Estimates, from a fitted model

For each compound: ML-estimated v_T [km/s]; ML-estimated Debye temperature [K]; ML-estimated formation enthalpy [eV/atom]
Al0.9Zn0.1 = 3.26 421 -0.05
ZrSiAg (Pnma) = 3.19 393 -0.61
Fe0.93Ni0.07 = 3.01 433 0.00
Ta2CoC = 2.83 347 -0.44
CuH2 = 2.52 412 0.13
Zr3GeC2 = 4.19 560 -1.0
Ba2SiSe2S2 = 1.99 206 -1.8
IrCo2 = 2.96 406 0.01
Zn0.7326Be0.0074Fe0.18Mn0.08Al1.99O4 = 4.78 742 -3.0
Ca3Ge8P14 = 3.07 347 -0.37
Sn0.96Au0.04 = 1.59 184 -0.05
TlHgI3 = 1.02 92.1 -0.47
CuPbSSe = 1.64 180 -0.35
PtSeTe = 1.78 212 -0.31
Cu0.9Co0.1 = 2.41 344 0.04
As2Sb = 2.22 251 -0.05